Output of a DFT surrogate for materials that may not exist (not simulated directly).

- H6 K2 Pd1 (space group Fm-3m, no. 225): ML-hybrid DFT (HSE06) electronic contribution to the dielectric constant 2.76
- InP/AlAs1−xPx (x = 0.1875) heterojunction, (001) orientation, at the in-plane lattice constant of GaAs: ML-HSE06 + spin-orbit coupling (remark: this method failed a lab check) VBM of InP relative to AlAs0.8125P0.1875 0.32 eV
- PtGeTe (space group P213): ML-r2SCAN+rVV10 direction-averaged phonon thermal conductivity of the isotopically pure crystal at 300 K from the Boltzmann transport equation with r2SCAN 16.7 W/m·K
- TaPd2 on InAlAs2(001): ML-DFT (r2SCAN) interfacial energy γ 0.66 J/m^2